Machine-learning estimates, not calculations

| crystal | functional | remark | work of separation [J/m²] |
|---|---|---|---|
| film of Pt₃Te₄(0001) [R3̄m] on Ta₂C(0001) [P3̄m1] | ML-estimated r2SCAN+rVV10 | - | 2.27 |
| film of NiSb(101̄1) [P6₃/mmc] on ScGe(010) [Cmcm] | ML-estimated r2SCAN+rVV10 | - | 2.39 |
| film of SnO₂(100) [P4₂/mnm] on Sr₄P₂O(001) [I4/mmm] | ML-estimated r2SCAN+rVV10 | - | 1.3 |
| In(101) bonded to anti-rutile-type Ti₂N(111) | ML-estimated r2SCAN+rVV10 | this method has passed no lab check, and failed one on pairs that react | 1.85 |
| Pm-3m SrTl(110) on P4/nmm ZrSiS(001) | ML-estimated r2SCAN+rVV10 | - | 0.98 |
| film of Ti(101̄0) [P6₃/mmc] on Rh(111) [Fm3̄m] | ML-estimated r2SCAN+rVV10 | - | 5.88 |
| film of Mn₂Au(001) [I4/mmm] on ThN(111) [Fm3̄m] | ML-estimated r2SCAN+rVV10 | - | 2.96 |
| film of CuAu₃(110) [Pm3̄m] on Ca₃SiO(100) [Pnma] | ML-estimated r2SCAN+rVV10 | this method failed a lab check: work of separation | 2.47 |
| film of ThIr₅(101̄0) [P6/mmm] on Cu(100) [Fm3̄m] | ML-estimated r2SCAN+rVV10 | - | 3.77 |
| Pmmn Cu3Sn(001) on Fm-3m Co(111) | ML-estimated r2SCAN+rVV10 | - | 3.03 |
| film of MnIr(110) [P4/mmm] on CaO(100) [Fm3̄m] | ML-estimated r2SCAN+rVV10 | this method failed a lab check: work of separation | 1.32 |
| film of La(111) [Fm3̄m] on PrMg₂(111) [Fd3̄m] | ML-estimated r2SCAN+rVV10 | - | 1.78 |
| Au(111) bonded to rock salt-type TaC(001) | ML-estimated r2SCAN+rVV10 | this method has passed no lab check, and failed one on pairs that react | 1.83 |
| film of Cs₂PbCl₆(111) [Fm3̄m] on InN(0001)A [P6₃mc] | ML-estimated r2SCAN+rVV10 | - | 1.32 |
| film of Ag₂GeS₃(100) [Cmc2₁] on Rb₂SnCl₆(110) [Fm3̄m] | ML-estimated r2SCAN+rVV10 | - | 0.2 |
| film of Co₂MnSi(111) [Fm3̄m] on Ag₂BaGeS₄(100) [I4̄2m] | ML-estimated r2SCAN+rVV10 | this method failed a lab check: work of separation | 2.1 |
| film of Cu(111) [Fm3̄m] on Cu₂CdSiTe₄(001) [I4̄2m] | ML-estimated r2SCAN+rVV10 | this method failed a lab check: work of separation | 1.16 |
| film of TiRu(100) [Pm3̄m] on BaMg₂As₂(0001) [P3̄m1] | ML-estimated r2SCAN+rVV10 | this method failed a lab check: work of separation | 2.33 |
| film of Lu₂WO₆(001) [P2/c] on Sr₂B₂O₅(001) [P2₁/c] | ML-estimated r2SCAN+rVV10 | - | 2.18 |
| film of ScB₁₂(110) [Fm3̄m] on Cd(101̄1) [P6₃/mmc] | ML-estimated r2SCAN+rVV10 | - | 2.05 |
| film of La(111) [Fm3̄m] on LaSeF(101̄2) [P6₃/mmc] | ML-estimated r2SCAN+rVV10 | this method failed a lab check: work of separation | 1.39 |
| Cmcm TiSi2(010) on I-43d Bi4Si3O12(100) | ML-estimated r2SCAN+rVV10 | this method failed a lab check: work of separation | 1.71 |
| film of Mo₃Ga(111) [Pm3̄n] on W(111) [Pm3̄n] | ML-estimated r2SCAN+rVV10 | - | 6.33 |
| film of SrRuO₃(100) [Pnma] on CaBr₂(010) [Pnnm] | ML-estimated r2SCAN+rVV10 | this method failed a lab check: work of separation | 0.92 |
| film of In(110) [I4/mmm] on YRh₂(100) [Fd3̄m] | ML-estimated r2SCAN+rVV10 | - | 2.72 |
| film of YSi₂(001) [I4₁/amd] on Pt₅Se₄(001) [P2₁/c] | ML-estimated r2SCAN+rVV10 | - | 1.67 |
| P6/mmm HfB2(0001) on P4/mbm V3B2(110) | ML-estimated r2SCAN+rVV10 | - | 7.23 |
| film of Ir₃Si(001) [I4/mcm] on SnO(001) [P4/nmm] | ML-estimated r2SCAN+rVV10 | this method failed a lab check: work of separation | 2.47 |
| film of TiN(100) [Fm3̄m] on RbYS₂(101̄4) [R3̄m] | ML-estimated r2SCAN+rVV10 | this method failed a lab check: work of separation | 0.64 |
| film of CaWO₄(001) [I4₁/a] on Cs₂TeBr₆(100) [Fm3̄m] | ML-estimated r2SCAN+rVV10 | - | 0.24 |
| film of CsAuCl₃(001) [I4/mmm] on C(100) [Fd3̄m] | ML-estimated r2SCAN+rVV10 | - | 0.2 |
| film of Cr₅B₃(001) [I4/mcm] on PrPt₂(110) [Fd3̄m] | ML-estimated r2SCAN+rVV10 | - | 4.18 |